Machine-learning estimates, not calculations

Task: estimate the estimated HSE result for a sulfur–oxygen defect pair (S_Ge–O_i) in Ge-I.
Answer: binding energy (positive if they attract) (S_Ge(0) + O_i(0) → S_Ge–O_i(0)) 0.62 eV

Q: What does ML-estimated HSE give for Ca on C's site next to Si on C's site in 4H-SiC in P63mc?
A: The binding energy (positive if they attract) (between neutral defects) is 0.82 eV.

Task: estimate the ML-estimated r²SCAN result for migration of the bromine interstitial in YF3 in Pnma, #62 (orthorhombic, q=-1).
Answer: migration barrier 0.84 eV

Task: estimate the surrogate HSE result for a tantalum–yttrium defect pair (Ta_Zr–Y_Hf) in ZrHfO4 in Pc, #7 (alloy with ordered site occupancy).
Answer: binding energy (positive if they attract) (Ta_Zr(-3) + Y_Hf(-1) → Ta_Zr–Y_Hf(-4)) -0.25 eV

Task: estimate the estimated r²SCAN result for migration of the beryllium interstitial in Sc2O3 in Ia-3, #206 (bixbyite, q=+2).
Answer: migration barrier 1.91 eV

Q: What does ML-predicted HSE give for a scandium–nitrogen defect pair (Sc_Hf–N_i) in m-HfO2?
A: The binding energy (positive if they attract) (Sc_Hf(-1) + N_i(+2) → Sc_Hf–N_i(+1)) is 0.93 eV.

Task: estimate the ML-HSE result for an aluminum–lithium defect pair (Al_Mg–Li_i) in MgO in Fm-3m, #225.
Answer: binding energy (positive if they attract) (Al_Mg(+1) + Li_i(+1) + 2 e⁻ → Al_Mg–Li_i(0)) 0.05 eV

Q: What does surrogate HSE give for a hydrogen–manganese defect pair (H_i–Mn_i) in anatase TiO2 in I4_1/amd, #141?
A: The binding energy (positive if they attract) (Fermi level at the host's own trapped hole's level) is -1.26 eV.

Task: estimate the ML-HSE result for a gallium–potassium defect pair (Ga_Al–K_Al) in corundum (Al2O3) (remark: shallow levels aren't counted).
Answer: transition level below conduction band (0/-1) 6.43 eV

Q: What does ML-estimated HSE give for C on F's site next to O on F's site in CaF2 in Fm-3m (remark: shallow levels aren't counted)?
A: The transition level above valence band (+1/0) is 5.05 eV.

Task: estimate the estimated HSE result for an antimony–tin defect pair (Sb_W–Sn_W) in 2H-WSe2.
Answer: binding energy (positive if they attract) (Sb_W(-1) + Sn_W(-1) → Sb_W–Sn_W(-2)) -0.44 eV

Task: estimate the ML-HSE result for a hafnium–manganese defect pair (Hf_Ge–Mn_i) in α-quartz GeO2.
Answer: binding energy (positive if they attract) (Hf_Ge(0) + Mn_i(0) → Hf_Ge–Mn_i(0)) 0.42 eV

Task: estimate the surrogate r²SCAN result for the carbon–vacancy pair moving on the selenium sublattice in ZnSe in F-43m, #216 (zinc-blende, q=0).
Answer: migration barrier 2.03 eV

Q: What does ML-predicted HSE give for Ga on O's site next to interstitial Fe in bixbyite In2O3 in Ia-3?
A: The binding energy (positive if they attract) (Ga_O(-1) + Fe_i(+1) → Ga_O–Fe_i(0)) is 1.19 eV.

Q: What does ML-estimated HSE give for a cadmium–sodium defect pair (Cd_Ga–Na_Ga) in monoclinic Ga2O3 (remark: shallow levels aren't counted)?
A: The transition level above valence band (-2/-3) is 2.07 eV.

Q: What does surrogate r²SCAN give for the selenium–vacancy pair moving on the nitrogen sublattice in AlN in P6_3mc, #186 (wurtzite, q=0)?
A: The migration barrier is 5.11 eV.

Q: What does ML-HSE give for Na on Si's site next to interstitial N in beta-Si3N4 in P63/m (remark: shallow levels aren't counted)?
A: The transition level above valence band (-2/-3) is 3.87 eV.

Task: estimate the surrogate HSE result for an aluminum–lanthanum defect pair (Al_B–La_B) in hexagonal BN.
Answer: binding energy (positive if they attract) (Al_B(-1) + La_B(0) → Al_B–La_B(-1)) 0.86 eV

Q: What does ML-HSE give for a germanium–nitrogen defect pair (Ge_Ga–N_As) in cubic GaAs?
A: The binding energy (positive if they attract) (Ge_Ga(+1) + N_As(0) + e⁻ → Ge_Ga–N_As(0)) is 0.06 eV.

Q: What does ML-predicted r²SCAN give for the sulfur–vacancy pair moving on the nickel sublattice in NiSi in Pnma, #62 (orthorhombic)?
A: The migration barrier is 2.12 eV.

Q: What does ML-estimated HSE give for a lithium–magnesium defect pair (Li_Zr–Mg_Zr) in monoclinic ZrO2 (remark: shallow levels aren't counted)?
A: The transition level above valence band (0/-1) is 1.06 eV.

Q: What does ML-HSE give for Al on C's site next to interstitial Ni in C in Fd-3m?
A: The binding energy (positive if they attract) (Al_C(-1) + Ni_i(+1) → Al_C–Ni_i(0)) is 1.91 eV.

Q: What does ML-estimated HSE give for a tungsten–nitrogen defect pair (W_Ga–N_i) in ZnGaInO4 in P2/m, #10 (alloy with ordered site occupancy)?
A: The binding energy (positive if they attract) (W_Ga(+2) + N_i(-1) → W_Ga–N_i(+1)) is 1.7 eV.

Q: What does ML-r²SCAN give for the sulfur–vacancy pair moving on the tellurium sublattice in CdTe in F-43m, #216 (zinc-blende, q=0)?
A: The migration barrier is 1.59 eV.

Task: estimate the surrogate HSE result for a beryllium–fluorine defect pair (Be_i–F_i) in 2H-MoS2.
Answer: binding energy (positive if they attract) (between neutral defects) 1.9 eV

Task: estimate the ML-HSE result for a carbon–lithium defect pair (C_Si–Li_Si) in alpha-quartz SiO2 in P3_221, #154.
Answer: binding energy (positive if they attract) (C_Si(0) + Li_Si(-3) → C_Si–Li_Si(-3)) 0.81 eV

Q: What does ML-estimated HSE give for a carbon–chlorine defect pair (C_O–Cl_i) in rhombohedral AlLaO3 in R-3c, #167?
A: The binding energy (positive if they attract) (C_O(+6) + Cl_i(+1) → C_O–Cl_i(+7)) is -0.11 eV.

Q: What does ML-HSE give for a carbon–tungsten defect pair (C_As–W_Ga) in CuAu-I ordered GaInAs2 (alloy with ordered site occupancy)?
A: The binding energy (positive if they attract) (C_As(-1) + W_Ga(+2) → C_As–W_Ga(+1)) is 0.69 eV.

Task: estimate the surrogate HSE result for migration of the hydrogen interstitial in ZnO in P6_3mc, #186 (wurtzite, q=-1).
Answer: migration barrier 1.02 eV

Q: What does surrogate HSE give for a boron–vacancy defect pair (B_Sn–V_Sn) in tetragonal rutile SnO2 (remark: shallow levels aren't counted)?
A: The transition level below conduction band (+2/+1) is 2.8 eV.

Q: What does ML-estimated HSE give for a chlorine–selenium defect pair (Cl_O–Se_O) in cubic Y2O3 in Ia-3, #206?
A: The binding energy (positive if they attract) (Fermi level at mid-gap) is 0.32 eV.

Task: estimate the ML-HSE result for a phosphorus–potassium defect pair (P_O–K_i) in hexagonal La2O3 (remark: shallow levels aren't counted).
Answer: transition level above valence band (0/-2) 5.18 eV